Neural-network predictions for possibly hypothetical materials (not calculations).

We ran ML-r2SCAN+rVV10 on Ti-Nb-Zr-O glass (cation ratio Ti:Nb:Zr = 52:31:17) (remark: a learned potential made the glass) and found that its formation energy is -3.21 eV/atom.
We ran ML-r2SCAN+rVV10 on germanium-tellurium-selenium glass (43 at.% Ge, 34 at.% Te and 23 at.% Se) (remark: a learned potential made the glass) and found that its formation energy is -0.02 eV/atom.